Surrogate-model predictions for real and hypothetical materials (not first-principles results)

ML-r2SCAN run on crystalline Ni3W electrode on hafnium silicate (remark: a learned potential made the glass; this method failed a lab check) finished: effective gate work function φ_m,eff = 4.6 eV
ML-r2SCAN+rVV10 with HSE06 band edges run on single-layer h-BN/Ti2CCl2 (remark: this method failed a lab check) finished: electron injection barrier = 3.7 eV
ML-r2SCAN run on TaLaO4 [P2_1/c, monoclinic] finished: κ_L (avg., isotopically pure, 300 K, r2SCAN-BTE) = 2.5 W/(m·K)
an ML model of a learned potential run on Ge19S69Se12 glass finished: specific mass = 2.5 g/cm³